{"compound": "AuVTe4", "space_group": "P2/m", "system": "Te migration by the interstitial mechanism, path: the easiest", "method": "ML-r²SCAN+rVV10 on a learned potential's paths", "diffusion energy barrier [eV]": 0.21}
{"compound": "CoB₄Sb₂Ir₇", "space_group": "C2/c", "system": "(101̄) facet", "method": "ML-r²SCAN", "E_surf [J m-2]": 1.29}
{"compound": "Pt2SnH2", "space_group": "I4/mmm", "system": "(112) surface", "method": "ML-r²SCAN+rVV10", "workfunction [eV]": 4.76}
{"compound": "Se dissolved in Ir at 600 K", "method": "ML-r²SCAN", "segregation free energy at grain boundaries (ΔF_seg) [eV]": -1.40}